Rough figures, taken from calculations and perturbed at random

polar orthorhombic HfO2, Zr on Hf's site next to a vacancy of Hf by approximate HSE06 (remark: Zr_Hf–v_Hf(0) has rearranged away from the named sites; the host may rearrange around Zr_Hf–v_Hf(0); Zr_Hf–v_Hf can rearrange into a lower defect; v_Hf(0) can rearrange into a lower defect; the host may rearrange around v_Hf(0); v_Hf can rearrange into a lower defect) → energy lowering upon pairing, Zr_Hf(0) + v_Hf(0) → Zr_Hf–v_Hf(0) -0.02 eV